# A fitted model's guesses for real and hypothetical materials

ML-r²SCAN predicts that F12 Ge1 Rb4 Sn1 in Pna2<sub>1</sub> has a predicted gap slope with log volume of -1.23 eV.

ML-r²SCAN gives Dy2 Ge1 O7 Sr2 in P-42<sub>1</sub>m (remark: 4f levels left out) a predicted gap slope with log volume of -4.43 eV.

ML-r²SCAN predicts that La1 O3 Sc1 in P2<sub>1</sub>/m has a predicted gap slope with log volume of 0.04 eV.

ML-r2SCAN+U predicts that Ga1 O4 Rh2 in Imma has a predicted gap slope with log volume of -0.31 eV.

ML-r²SCAN predicts that Ba6YRh(BO3)6 in R-3 has a predicted gap slope with log volume of -1.81 eV.

ML-r2SCAN+rVV10 predicts that Ba2CaS5 in Cm has a predicted gap slope with log volume of 0.66 eV.

ML-r²SCAN predicts that Ag13P4N10Cl3 in Fm-3m has a predicted gap slope with log volume of -1.00 eV.

ML-r²SCAN predicts that Al1 Co2 In1 O6 in R-3 has a predicted gap slope with log volume of -2.66 eV.

ML-r2SCAN+rVV10 predicts that SnH14S8N2Cl4 in P-1 has a predicted gap slope with log volume of 0.17 eV.

ML-r²SCAN gives O12 Ra3 Sc2 Tm4 in Pm-3 (remark: 4f levels left out) a predicted gap slope with log volume of -2.15 eV.

ML-r2SCAN+rVV10 gives BaZnSnS4 in Fdd2 a predicted gap slope with log volume of -0.94 eV.

ML-r²SCAN predicts that Ag3 Bi1 F6 in P2<sub>1</sub>/c has a predicted gap slope with log volume of 1.04 eV.

ML-r²SCAN gives Ge2 O7 Rb6 in I-43m a predicted gap slope with log volume of -3.81 eV.

ML-r²SCAN predicts that Bi1 O15 Sc1 Sr4 Ti4 in Cmmm has a predicted gap slope with log volume of -1.92 eV.

ML-r2SCAN+U+rVV10 predicts that Cr1 I2 in Cmc2<sub>1</sub> has a predicted gap slope with log volume of 2.26 eV.

ML-r²SCAN gives H6 Os1 Sr2 in Fm-3m a predicted gap slope with log volume of -0.82 eV.